Output of a DFT surrogate for materials that may not exist (not simulated directly):

Calculations on Ba4Mn3Ag2GeSe10 (P-1, #2) with ML-HSE06 with spin-orbit coupling where it matters, averaged at 300 K, over all directions yield a mean hole mass in HSE06 of 1.56 mₑ.
With ML-r2SCAN, we obtain for LaYMg2Ag4 (R-3m, #166) an estimated band gap of 0.00 eV.
Calculations on Pd3As (Pmmn, #59) with ML-r2SCAN, quasi-harmonic to first order yield a mean linear thermal expansion at 300 K by r2SCAN of 15.0 10⁻⁶/K.
With an ML model of a dielectric-dependent hybrid with spin–orbit coupling, we obtain for the junction between β-Al0.25Ga1.75O3 and β-Ga2O3, strained to β-Al1.25In0.5Ga0.25O3 (001) (remark: this method failed a lab check) a hole barrier from the first layer into the second of 0.00 eV.
With ML-HSE06 with spin–orbit coupling, we obtain for the junction between In0.125Al0.875As0.0625P0.125Sb0.8125 and CdS0.6875Te0.3125, strained to AlAs0.25Sb0.75 (001) (remark: this method failed a lab check) a hole barrier from the first layer into the second of 0.87 eV.
With ML-r2SCAN, we obtain for TmGaN2 (I-42d, #122) an electronic permittivity of 6.06.
Calculations on Ba10N5Cl4F (P-1, #2) with ML-r2SCAN yield a mean linear thermal expansion at 300 K of 18.6 ppm/K.
Calculations on Ba2NiPdIn6 (R-3m, #166) with ML-r2SCAN yield a bulk modulus of 53 GPa.
With ML-r2SCAN, we obtain for the a-ZrO2–La3Ni interface (remark: a learned potential made the glass; this method failed a lab check) an effective work function of 3.58 eV.
Calculations on CsCl2 (I4/mmm, #139) with ML-r2SCAN+rVV10 yield a hole mass of 3.02 m_e.
With ML-HSE06 with spin–orbit coupling, we obtain for the junction between In0.375Ga0.625P and AlAs0.375P0.625, strained to GaAs0.625P0.375 (001) (remark: this method failed a lab check) a hole barrier from the first layer into the second of 0.38 eV.
With ML-r2SCAN+D4, we obtain for HoYO2(O2) (Cm, #8) (remark: 4f levels left out) an estimated band gap of 4.49 eV.
With ML-r2SCAN, we obtain for Y6In2O (Fm-3m, #225) (remark: without LO-TO splitting) a highest zone-center phonon of 319 cm⁻¹.
Calculations on amorphous As23S70Se7 with ML-r2SCAN+D3 (remark: a learned potential made the glass) yield an estimated gap without tail states of 2.08 eV.
With ML-r2SCAN+rVV10, we obtain for Pd2Mg3 (P4/nmm, #129) a shear modulus of 36.8 GPa.
Calculations on NaCu2SbCl6 (R-3, #148) with ML-r2SCAN+rVV10 yield an electron effective mass of 0.85 electron masses.
Calculations on melt-quenched amorphous Zr18.7Si14.7O66.7 with ML-r2SCAN+rVV10 (remark: a learned potential made the glass) yield a Young's modulus of 97 GPa.
Calculations on the junction between gallium antimonide and In0.0625Ga0.9375Sb, strained to GaSb (001) with ML-HSE06 with spin–orbit coupling (remark: this method failed a lab check) yield a hole barrier from the first layer into the second of -0.02 eV.
With ML-r2SCAN, we obtain for a TaCo(001) slab (Cmcm, #63) a work function of 4.40 eV.
With ML-r2SCAN, we obtain for BaCa2Ti9 (R-3m, #166) a plasma frequency of 1.90 eV.
Calculations on melt-quenched amorphous Si25.5Al12.6O45.8N16.1 with ML-r2SCAN (remark: a learned potential made the glass) yield a formation energy of -2.41 eV/atom.
With ML-r2SCAN, we obtain for Y4InSiP8Pt6 (P3m1, #156) a formation energy of -1.08 eV per atom.
Calculations on a KBeP(11-23) slab (P63/mmc, #194) with ML-r2SCAN yield a surface energy of 0.61 J/m².
With ML-r2SCAN+rVV10 with HSE06 band edges, we obtain for the calcium hydride iodide (001)/rubidium selenide (111) heterointerface a valence offset (film less substrate) of -2.82 eV.
With ML-r2SCAN, we obtain for Mg2HfVS6 (Fm-3m, #225) an estimated band gap of 0.00 eV.
Calculations on the junction between β-In0.25Ga1.75O3 and β-AlIn0.5Ga0.5O3, strained to β-AlIn0.25Ga0.75O3 (010) with an ML model of a dielectric-dependent hybrid with spin–orbit coupling (remark: this method failed a lab check) yield an electron barrier from the first layer into the second of 0.26 eV.
Calculations on Ti11S2 (P4/mbm, #127) with ML-r2SCAN yield a plasma frequency of 1.69 eV.
Calculations on the junction between silicon and Si0.03125Ge0.875Sn0.09375, strained to Si0.625Ge0.375 (001) with ML-HSE06 with spin–orbit coupling (remark: this method failed a lab check) yield a hole barrier from the first layer into the second of -1.04 eV.
With ML-r2SCAN, we obtain for Sr2TiSnO6 (C2/m, #12) (at a temperature of 300 K) an isotopically pure lattice thermal conductivity of 3.6 W/(m K).
With ML-r2SCAN+rVV10 with HSE06 band edges, we obtain for the cubic cadmium selenide (111)A/zinc carbonate (10-14) heterointerface a valence offset (film less substrate) of 2.54 eV.
With ML-r2SCAN+rVV10 with HSE06 band edges, we obtain for the antimony(0001)/single-layer germanium selenide junction (remark: this method failed a lab check) an electron barrier of 1.05 eV.
Calculations on CoMn2O4 (cobalt manganite) (P1, #1) with ML-r2SCAN+U (remark: without LO-TO splitting) yield a highest zone-center phonon of 619 cm⁻¹.